Machine-learning estimates, not calculations

ML-estimated r2SCAN+rVV10 predicts that Cmcm Pd3S(001) on Pm-3m MgAg(110) has a work of separation of 2.5 J/m². ML-estimated r2SCAN+rVV10 predicts that Zr$_2$InN (0001) (P6$_3$/mmc)/Co$_3$O$_4$ (111) (Fd$\bar{3}$m) (remark: this method failed a lab check: work of separation) has a work of separation of 5.7 J/m². ML-estimated r2SCAN+rVV10 predicts that Pmn21 TaIrTe4(001) on C2/m Nb6C5(11-1) has a work of separation of 1.5 J/m². ML-estimated r2SCAN+rVV10 gives ZrW$_2$ (110) (Fd$\bar{3}$m)/NbPd$_3$ (001) (I4/mmm) a work of separation of 5 J/m². ML-estimated r2SCAN+rVV10 predicts that FeNi$_3$ (111) (Pm$\bar{3}$m)/Si$_2$N$_2$O (100) (Cmc2$_1$) (remark: this method failed a lab check: work of separation) has a work of separation of 2.3 J/m². ML-estimated r2SCAN+rVV10 gives LaPd$_3$ (111) (Pm$\bar{3}$m)/GeO$_2$ (10$\bar{1}$0) (P3$_1$21) (remark: this method failed a lab check: work of separation) a work of separation of 2.7 J/m². ML-estimated r2SCAN+rVV10 gives MoSe$_2$ (0001) (P6$_3$/mmc)/Ge$_2$ON$_2$ (100) (Cmc2$_1$) a work of separation of 0.4 J/m². ML-estimated r2SCAN+rVV10 gives CdP$_2$ (010) (Pna2$_1$)/KAlF$_4$ (001) (P4/mbm) a work of separation of 0.5 J/m². ML-estimated r2SCAN+rVV10 predicts that Pm-3m RuAl(110) on I4/mcm SrS2(112) (remark: this method failed a lab check: work of separation) has a work of separation of 2.2 J/m². ML-estimated r2SCAN+rVV10 gives Pm-3m SrMg(111) on Pbam Ru5Si3(010) a work of separation of 2.8 J/m². ML-estimated r2SCAN+rVV10 gives Al (100) (Fm$\bar{3}$m)/BaH$_2$ (011) (Pnma) (remark: this method failed a lab check: work of separation) a work of separation of 0.9 J/m². ML-estimated r2SCAN+rVV10 gives In (101) (I4/mmm)/Sc$_3$InN (110) (Pm$\bar{3}$m) a work of separation of 1.8 J/m². ML-estimated r2SCAN+rVV10 predicts that BaO (100) (Fm$\bar{3}$m)/ZnAl$_2$Se$_4$ (001) (I$\bar{4}$) has a work of separation of 1.3 J/m². ML-estimated r2SCAN+rVV10 predicts that Al (110) (Fm$\bar{3}$m)/CaZrO$_3$ (010) (Pnma) (remark: this method failed a lab check: work of separation) has a work of separation of 1.3 J/m². ML-estimated r2SCAN+rVV10 predicts that Pm-3m PdCu3(110) on Fm-3m CrN(100) (remark: this method failed a lab check: work of separation) has a work of separation of 2.1 J/m². ML-estimated r2SCAN+rVV10 predicts that In (101) (I4/mmm)/Ag (100) (Fm$\bar{3}$m) has a work of separation of 1.7 J/m².